Estimates, from a fitted model

# ML-estimated shear modulus [GPa]; ML-estimated formation enthalpy per atom [eV per atom]
Cd3Ni2Zr = 52 -0.26
Ru4CdPB2 = 90 -0.31
F8Li2Pb2Xe = 17 -2.3
Ba0.4ZnEu1.6Sb2 = 25 -1.0
AgMg1.5Cd0.5GaSe4 = 17 -0.9
Cu3H12O24Se5Ti = 19 -1.1
AgAlGe3O8 = 41 -2.0
orthorhombic CaO4P [#63] = 43 -3.0
Cr2Cl = 32 -0.53
Ba7Ga2La6O19 = 47 -3.2
As2TmW = 61 -0.75
Ta8NbNi3C6 = 130 -0.59
Mg2.94Cd0.06Sb1.4925Bi0.4975Te0.01 = 15 -0.45
Al3C3Pr2Rh4 = 58 -0.69
Y0.95La0.05 = 24 -0.07
ZrMn = 50 -0.22
BaGe9Ni2 = 40 -0.26
trigonal Sr3Sb2 (tristrontium diantimonide) [#164] = 18 -1.1
Mg4O3 = 90 -2.7
Zn0.9Ni0.1KF3 = 37 -2.8
F2NaRb = 19 -2.9
K2Na4Ni2O5 = 18 -1.5
BaNi1.05Co0.95As2 = 36 -0.68
hexagonal AlAsPTi3 [#194] = 80 -1.0